A fitted model's guesses for real and hypothetical materials (not calculations).

Li5CuS3 (C2/c, monoclinic) by ML-r²SCAN and r²SCAN+rVV10 => static permittivity 10.1
LiMg3O20 (Pmmm, orthorhombic) by ML-r2SCAN meta-GGA => estimated band gap 0.00 eV
BiCa2Te3 (Immm, orthorhombic), (010) surface plane by ML-r²SCAN+rVV10 => work function 4.17 eV
β-AlGaO3/β-Sc2O3 on β-Ga2O3(001) by an ML model of a dielectric-dependent hybrid + spin-orbit coupling (remark: this method failed a lab check) => hole barrier from the first layer into the second -0.11 eV
MgAu2Sn3 (Pn-3m) by ML-r2SCAN meta-GGA => plasma frequency 5.57 eV
yttrium oxyborate (Cmc2_1, orthorhombic), native yttrium interstitial by ML-DD-RSH-CAM (remark: further charges may be stable) => transition level above valence band (+1/0) 6.41 eV
In2Zr5Te8 (R3m, rhombohedral) by ML-HSE06 hybrid DFT => estimated band gap 0.00 eV
NaLiVAgO4 (C2/c, monoclinic) by ML-HSE06 hybrid DFT => estimated band gap 3.75 eV
largely disordered LaRu/a-HfO2, with 2 interfacial O atoms per nm² by ML-r2SCAN meta-GGA (remark: a learned potential made the glass) => unrelaxed work of separation 3.43 J/m²
Rb2LaNpS4 (P2/m, monoclinic) by ML-r²SCAN+rVV10 => estimated band gap 0.86 eV
calcium sulfide (Fm-3m, cubic), fluorine dopant on a sulfur site, in the growth environment that most promotes this defect by ML-r²SCAN with HSE06 band edges (remark: further charges may be stable) => formation energy with Fermi level in mid gap -0.48 eV
amorphous gallium-tellurium (35 at.% Ga and 65 at.% Te) by ML-r²SCAN+D3 (remark: a learned potential made the glass) => formation energy -0.23 eV/atom
SrAlSiN3 (Cc, monoclinic) by ML-r2SCAN meta-GGA => hole mass 1.43 m_e
Ca4PtO6 (R-3c, rhombohedral), Ca–Pt antisite pair, charge: 0 by ML-r2SCAN meta-GGA => energy to exchange two nearby atoms 3.66 eV
amorphous iron-cobalt-tantalum-boron (52 at.% Fe, 34 at.% Co, 5 at.% Ta and 9 at.% B) by ML-r2SCAN meta-GGA (remark: a learned potential made the glass; the modulus is about 15% above a fully relaxed glass's) => Young's modulus 161 GPa
potassium (110)–strontium molybdate (112) interface by ML-r²SCAN+rVV10 (remark: this method failed a lab check) => work of separation 0.59 J/m²
Cd3Te4 (C2/m, monoclinic), neutral vacancy on the cadmium sublattice, at the Cd-rich extreme by ML-r²SCAN+rVV10 => defect formation energy 1.42 eV
amorphous Hf20.2Zr10.1Mg4.5O65.2 by ML-r²SCAN+rVV10 (remark: a learned potential made the glass) => formation energy -3.64 eV/atom
Hf6Nb3Si4Ge2 (R-3m, rhombohedral) by ML-DFT (PBEsol) => bulk modulus 160 GPa
Al0.625Ga0.375As0.4375P0.5625/aluminum arsenide heterojunction (substrate: In0.5625Al0.4375P(001)) by ML-HSE06 + spin-orbit coupling (remark: this method failed a lab check) => electron barrier from the first layer into the second 0.11 eV
Tb3Ho2H15 (Pm-3n) by ML-r2SCAN meta-GGA => electronic permittivity 7.70
LaCoNiAs2 (I-4m2, tetragonal), (100) surface plane by ML-RPBE => adsorption energy of CO by RPBE -1.38 eV
LiCaVO4 (P2_1/m, monoclinic) by ML-r²SCAN+rVV10 => estimated band gap 4.17 eV
Ibam SiS2(110) on P41212 TeO2(110), fit 2 by ML-r²SCAN+rVV10 with HSE06 band edges => valence offset (film less substrate) -0.70 eV
Ba4Sb2O (001)/potassium chloride (100) heterojunction by ML-r²SCAN+rVV10 with HSE06 band edges => valence offset (film less substrate) 4.39 eV
crystalline copper/a-ZrO2 by ML-r2SCAN meta-GGA (remark: a learned potential made the glass; this method failed a lab check) => effective work function 4.18 eV
iron (110)–lithium gallate (100) interface by ML-r²SCAN+rVV10 with HSE06 band edges => electron barrier 1.44 eV
HoFeRuB2 (I-4m2, tetragonal) by ML-r2SCAN meta-GGA => plasma frequency 3.47 eV
C10F12MnN2O8S2 (P2_1/c, monoclinic) by ML-r²SCAN+rVV10 => mean electron mass 10.5 electron masses
Ba(110) on TaN-ended TaN(11−21) (ε-TaN structure) by ML-r²SCAN+rVV10 (remark: this method failed a lab check) => work of separation 1.68 J/m²
ScTi7Zn24 (P-1, triclinic), (1-11) surface plane by ML-r2SCAN meta-GGA => adsorption energy of H by r2SCAN -0.79 eV
CuPd (110)–tin monoxide (001) interface by ML-r²SCAN+rVV10 with HSE06 band edges => electron barrier -0.18 eV